HgNH (10-10) (P6/m, no. 175), from the bulk band edges by ML-HSE => valence band maximum below the vacuum level 5.24 eV
triclinic CaGe₂O₅ (0 0 1), from the bulk band edges by ML-HSE => valence band maximum below the vacuum level 8.07 eV
ordered Hg₀.₅Cd₀.₅S (0 0 1) (P-4m2, no. 115), from the bulk band edges by ML-HSE => valence band maximum below the vacuum level 6.12 eV
NbAsO₅ (1 0 0) (Pnma, no. 62), from the bulk band edges by ML-r²SCAN => valence band maximum below the vacuum level 9.33 eV